Every entry in this file is a machine-learned estimate of what the listed functional would return, not a calculated or measured result. Some random noise has been added.

The film-substrate work of separation (including relaxation, with the impurity remaining on the surface where it is more stable) obtained with ML-r2SCAN+rVV10 for the Pt(111)/SiO2(101) (α-cristobalite structure) boundary decorated with 1/3 ML of O (remark: this method failed a lab check: a work of adhesion's change between two substrates) is about 0.5 J/m2.
According to ML-r2SCAN, the relaxed work of separation (cost per unit area of detaching the film, with the impurity on the more favourable face) for rutile-type MgF2(100) coated with Ag(001), with Al at 8.3 atoms per nm² at the boundary (remark: not checked against measurements) equals 0.54 J/m2.
For a system consisting of Pt(111) on O-ended delafossite-type PtCoO2(0001) with H impurities at 8.3e14 cm⁻² between them (remark: not checked against measurements), the ML-r2SCAN relaxed separation energy per unit area is about 0.9 J/m².
The short answer is that the ML-r2SCAN work of separation (relaxed, with the impurity staying on whichever surface gives the lower energy) for Sn(100) on Si3N4(0001) (β-silicon nitride structure) with Ti at 3.3 atoms per nm² trapped beneath the film (remark: not checked against measurements) is about 0.8 J/m2.
Property: relaxed film-substrate work of separation; system: V(110) on fluorite-type PbF2(111) with F at 11.1 atoms per nm² between them (remark: not checked against measurements); ML-r2SCAN value: 0.57 J/m2.
Checked the ML-r2SCAN work of separation after relaxation for Ni2Si(100) (Co2Si structure) covered first with a sheet density of 8.7e14 N atoms per cm² and then with Cr(110) (remark: not checked against measurements) and got about 2.21 J/m2.
We consider Pd(111) on SiO2(101) (α-cristobalite structure) with 2.4e14 N atoms per square centimetre where the two meet (remark: not checked against measurements), for which the ML-r2SCAN relaxed work of adhesion is 0.0 J/m2.
